# ML estimates (not first-principles results)

Na3Ba2TaN4 (space group C2/c, #15) by ML-r2SCAN (remark: without LO-TO splitting) → top zone-centre optical mode 791 cm⁻¹
MgZr4Nb3C4 (space group Pm) by ML-r2SCAN (remark: without LO-TO splitting) → top zone-centre optical mode 615 cm⁻¹
Y2O2S (space group P63/mmc) by ML-r2SCAN (remark: without LO-TO splitting) → top zone-centre optical mode 528 cm⁻¹
Ba3Ca2O5 (space group Cm, #8) by ML-r2SCAN (remark: without LO-TO splitting) → top zone-centre optical mode 455 cm⁻¹
BaHfBe2F10 (space group P2/c, #13) by ML-PBE0 (remark: without LO-TO splitting) → top zone-centre optical mode 884 cm⁻¹
AcZrSbO6 (space group P-31c, #163) by ML-r2SCAN (remark: without LO-TO splitting) → top zone-centre optical mode 679 cm⁻¹
Sr3SeO6 (space group P2_1/c, #14) by ML-PBEsol+U (remark: without LO-TO splitting) → top zone-centre optical mode 705 cm⁻¹
CaTaSbO6 (space group P-31c, #163) by ML-r2SCAN (remark: without LO-TO splitting) → top zone-centre optical mode 730 cm⁻¹
Ba11W4O23 (space group P1) by ML-r2SCAN (remark: without LO-TO splitting) → top zone-centre optical mode 836 cm⁻¹
SrMg2GeSe4 (space group Ama2, #40) by ML-r2SCAN (remark: without LO-TO splitting) → top zone-centre optical mode 302 cm⁻¹
Ag2ZnSiS4 (space group P4/mbm, #127) by ML-r2SCAN (remark: without LO-TO splitting) → top zone-centre optical mode 540 cm⁻¹
RbFe(SeO3)(SeO4) (space group R-3m, #166) by ML-r²SCAN+U (remark: without LO-TO splitting) → top zone-centre optical mode 940 cm⁻¹
LiSbO3 (space group P6_3/mmc, #194) by ML-r2SCAN (remark: without LO-TO splitting) → top zone-centre optical mode 774 cm⁻¹
Rb2Te2 (space group P6_3/mmc, #194) by ML-r²SCAN+rVV10 (remark: without LO-TO splitting) → top zone-centre optical mode 162 cm⁻¹
Ni4Nb2O9 (space group Pnna, #52) by ML-r²SCAN+U (remark: without LO-TO splitting) → top zone-centre optical mode 812 cm⁻¹
BeSn(BO3)2 (space group R-3, #148) by ML-r2SCAN (remark: without LO-TO splitting) → top zone-centre optical mode 1297 cm⁻¹
C10H9CdNO8 (space group P-1, #2) by ML-r²SCAN+rVV10 (remark: without LO-TO splitting) → top zone-centre optical mode 3568 cm⁻¹
Rb2NaMoF6 (space group Fm-3m, #225) by ML-r²SCAN+U (remark: without LO-TO splitting) → top zone-centre optical mode 536 cm⁻¹
Ge2ON2 (space group Pnnm) by ML-HSE06 (remark: without LO-TO splitting) → top zone-centre optical mode 987 cm⁻¹
Zn(SH)2 (space group P-1, #2) by ML-r2SCAN (remark: without LO-TO splitting) → top zone-centre optical mode 3061 cm⁻¹
Zr2ZnC (space group P6_3/mmc, #194) by ML-r2SCAN (remark: without LO-TO splitting) → top zone-centre optical mode 571 cm⁻¹
SrMoO4 (space group P4/nbm, #125) by ML-r2SCAN (remark: without LO-TO splitting) → top zone-centre optical mode 910 cm⁻¹
Cs3OCl (space group Pnma, #62) by ML-r²SCAN+rVV10 (remark: without LO-TO splitting) → top zone-centre optical mode 290 cm⁻¹
K3LiTa2O7 (space group C222_1, #20) by ML-r2SCAN (remark: without LO-TO splitting) → top zone-centre optical mode 898 cm⁻¹